Mg7Sn7C6N18 (P-1, No. 2); ML-r²SCAN; direction-averaged phonon thermal conductivity of the isotopically pure crystal at room temperature from the Boltzmann transport equation with r2SCAN: 2.93 W/m-K
Cd4Si3GeB8N16 (R3m, No. 160); ML-r²SCAN+rVV10; direction-averaged phonon thermal conductivity of the isotopically pure crystal at room temperature from the Boltzmann transport equation with r2SCAN: 26.5 W/m-K
BiLaO3 (C2/c, No. 15), at T = 300 K; ML-r²SCAN; isotopically pure lattice thermal conductivity: 1.61 W/m-K
Mg2FeTaN4 (Pmn21), at 300 K; ML-r²SCAN; isotopically pure lattice thermal conductivity: 39 W/m-K
YAlWO6 (P-31c, No. 163), at T = 300 K; ML-r²SCAN; isotopically pure lattice thermal conductivity: 6.3 W/m-K
Li6MnZn3Sn2S12 (P3m1, No. 156), at T = 300 K; ML-r²SCAN; isotopically pure lattice thermal conductivity: 7.0 W/m-K
NiHf2O5 (Pnnm, No. 58), at T = 300 K; ML-r²SCAN+U; isotopically pure lattice thermal conductivity: 7.6 W/m-K
Sr2VO3 (Immm), at 300 K; ML-r²SCAN+U; isotopically pure lattice thermal conductivity: 11.5 W/m-K
NbFeRuAl (F-43m, No. 216), at T = 300 K; ML-r²SCAN; isotopically pure lattice thermal conductivity: 39 W/m-K
MgCdGe2As4 (I-4, No. 82), at T = 300 K; ML-r²SCAN; isotopically pure lattice thermal conductivity: 8.8 W/m-K
BaCa2F6 (I4/mmm, No. 139), at T = 300 K; ML-r²SCAN; isotopically pure lattice thermal conductivity: 4.0 W/m-K
KScMg4S6 (R-3m, No. 166), temperature: 300; ML-r²SCAN; direction-averaged phonon thermal conductivity of the isotopically pure crystal at room temperature from the Boltzmann transport equation with r2SCAN: 10.2 W/m-K
SmAsO4 (I41/amd); ML-r²SCAN+rVV10; direction-averaged phonon thermal conductivity of the isotopically pure crystal at room temperature from the Boltzmann transport equation with r2SCAN: 11.7 W/m-K
LaAlO3 (Pnma, No. 62), at T = 300 K; ML-r²SCAN; isotopically pure lattice thermal conductivity: 8.6 W/m-K
HfGa2SnSe3 (C2221), at 300 K; ML-r²SCAN+rVV10; isotopically pure lattice thermal conductivity: 3.07 W/m-K
MgZnSi2Te6 (C2/c, No. 15), at T = 300 K; ML-r²SCAN; isotopically pure lattice thermal conductivity: 1.16 W/m-K
NiCo2(AsO4)2 (R-3, No. 148), at T = 300 K; ML-r²SCAN+U; isotopically pure lattice thermal conductivity: 8.6 W/m-K
Li2SnSeO5 (P21/c, No. 14), at T = 300 K; ML-r²SCAN; isotopically pure lattice thermal conductivity: 3.24 W/m-K
Mg2BeHgS4 (Pmn21, No. 31), at T = 300 K; ML-r²SCAN; isotopically pure lattice thermal conductivity: 3.8 W/m-K
Ca4N2Te (Cmcm), at 300 K; ML-r²SCAN+rVV10; isotopically pure lattice thermal conductivity: 3.24 W/m-K
Ag3TaO4 (C2/m, No. 12); ML-r²SCAN; direction-averaged phonon thermal conductivity of the isotopically pure crystal at room temperature from the Boltzmann transport equation with r2SCAN: 1.49 W/m-K
LiAgZn4Sc2O8 (P63/mmc, No. 194); ML-r²SCAN; direction-averaged phonon thermal conductivity of the isotopically pure crystal at room temperature from the Boltzmann transport equation with r2SCAN: 11.4 W/m-K
Al2GeTe4 (I-4, No. 82); ML-r²SCAN; direction-averaged phonon thermal conductivity of the isotopically pure crystal at room temperature from the Boltzmann transport equation with r2SCAN: 1.73 W/m-K
MgAu2Te2 (P1, No. 1), at T = 300 K; ML-r²SCAN+rVV10; isotopically pure lattice thermal conductivity: 0.66 W/m-K